Properties predicted by machine learning for materials that may not exist (not calculations):

According to ML-r2SCAN and HSE06, AgPF6 (P-1) has an electronic permittivity of 2.07.
At the ML-hybrid DFT (HSE06) level, tetragonal Mg<sub>2</sub>S<sub>2</sub>O<sub>4</sub> (I-42d, #122) shows an electronic permittivity of 2.58.
At the ML-hybrid DFT (HSE06) level, LiBrO4·3H2O (P63mc) shows an electronic permittivity of 2.35.
At the ML-r2SCAN and r2SCAN+rVV10 level, RbLi2Si9As9 (Pmn21) shows an electronic permittivity of 8.4.